Machine-learning estimates, not calculations

ML-predicted hybrid DFT (HSE06) run on IGZO (InGaZnO4) (P2/m), As_{Ga}–Ga_{Zn}, ordered alloy finished: binding energy (positive if they attract) (As_Ga(0) + Ga_Zn(+1) → As_Ga–Ga_Zn(+1)) = 0.13 eV
surrogate hybrid DFT (HSE06) run on bixbyite indium oxide, Ge_{In}–Y_{In} finished: binding energy (positive if they attract) (Fermi level at the conduction band's bottom) = 0.08 eV
ML-estimated hybrid DFT (HSE06) run on hafnium oxide (HfO2) (Pca2_1), N_{O}–Sc_{Hf} finished: binding energy (positive if they attract) (Fermi level at mid-gap) = -0.37 eV
estimated hybrid DFT (HSE06) run on alpha-quartz silica, As_{O}–B_{Si} finished: binding energy (positive if they attract) (As_O(+1) + B_Si(-1) → As_O–B_Si(0)) = 3.09 eV